Output of a DFT surrogate for possibly hypothetical materials.

Ag8PbCa3Zn12Ga8S32 (P1); ML-HSEsol; estimated E_gap 2.48 eV
SrMg(OH)2Cl2 (No. 156); ML-HSE06 hybrid DFT; estimated E_gap 6.33 eV
RbSiPo3AsS10 (No. 1); ML-DD-r2SCANH with spin-orbit coupling; estimated E_gap 2.30 eV
LiY2O2N (No. 166); ML-HSE06 hybrid DFT; estimated E_gap 3.53 eV
TlPtO3F (Pnma); ML-HSE06 hybrid DFT; estimated E_gap 1.69 eV
Rb2Ca2ZnSb2H2 (No. 29); ML-HSE06 hybrid DFT; estimated E_gap 1.80 eV
Ba12MgTi4Cd3Te4O36 (No. 186); ML-HSE06 hybrid DFT; estimated E_gap 4.37 eV
intermetallic Cs4Cu2MgSn (No. 59); ML-HSE06 hybrid DFT; estimated E_gap 0.64 eV
C3H8OP2 (No. 18); ML-HSE06 hybrid DFT; estimated E_gap 6.23 eV
CsAgTiSe2S (No. 63); ML-G0W0 with spin-orbit coupling; estimated E_gap 1.07 eV
PdO (P63mc); ML-HSE06 hybrid DFT; estimated E_gap 0.42 eV
Sr14LaMg2Nb8Tl7O48 (No. 21); ML-HSE06 hybrid DFT; estimated E_gap 3.26 eV
KCuP2Se5 (No. 14); ML-HSE06 hybrid DFT; estimated E_gap 2.28 eV
silver niobium tin selenide AgNb2SnSe4 (No. 121); ML-HSE06 hybrid DFT; estimated E_gap 0.00 eV
Li2LaSiN3 (No. 12); ML-HSE06 hybrid DFT; estimated E_gap 3.08 eV
NaBiNiMoO6 (R3); ML-HSE06 hybrid DFT; estimated E_gap 3.19 eV
Pr10HfSn8GePt (No. 38); ML-HSE06 hybrid DFT (remark: 4f levels left out); estimated E_gap 0.00 eV
Ca3TeSe2 (No. 59); ML-HSE06 hybrid DFT; estimated E_gap 2.42 eV
Ni5(BO3)2F4 (No. 14); ML-HSE06 hybrid DFT; estimated E_gap 5.19 eV
calcium zinc telluride Ca3ZnTe4 (No. 215); ML-HSE06 hybrid DFT; estimated E_gap 2.80 eV
Ba3TaTi5RhO17 (No. 122); ML-DD-r2SCANH with spin-orbit coupling; estimated E_gap 3.54 eV
copper gallium aluminum selenide Cu4Ga3AlSe8 (No. 34); ML-HSE06 hybrid DFT; estimated E_gap 1.36 eV
gadolinium scandium oxide GdSc3O6 (No. 176); ML-HSE06 hybrid DFT; estimated E_gap 5.17 eV
ordered Sc0.25In0.75N (No. 8); ML-HSE06 hybrid DFT; estimated E_gap 1.75 eV
potassium magnesium mercury chloride KMgHgCl5 (No. 15); ML-HSE06 hybrid DFT; estimated E_gap 4.04 eV
calcium beryllium fluoride CaBeF4 (No. 88); ML-HSE06 hybrid DFT; estimated E_gap 10.22 eV
radium magnesium palladium oxide Ra3MgPdO6 (No. 167); ML-HSE06 hybrid DFT; estimated E_gap 3.67 eV
strontium titanium oxide Sr2Ti3O8 (No. 12); ML-HSE06 hybrid DFT; estimated E_gap 4.46 eV
LaSbS4 (No. 113); ML-HSE06 hybrid DFT; estimated E_gap 1.77 eV
Ba10Te3Se2O5 (No. 1); ML-HSE06 hybrid DFT; estimated E_gap 2.84 eV
Sb2BP (No. 160); ML-HSE06 hybrid DFT; estimated E_gap 0.00 eV
InY2CuTeSe3 (Cmcm); ML-HSE06 hybrid DFT; estimated E_gap 1.50 eV